# Values estimated by a neural network (not first-principles results)

Crystal, Space group, System, Theory, Remark, Result
InO3P, "R3m, No. 160", (10-17)-oriented surface, ML-r2SCAN, -, surface energy 0.4 J/m2
amorphous SiO2/HfO2 with an oxide layer of 75% Ta and 25% Lu, -, -, ML-r2SCAN, a learned potential made the glass; this method failed a lab check; the HfO2 is largely crystalline, threshold-voltage change (ΔVTH) -0.08 V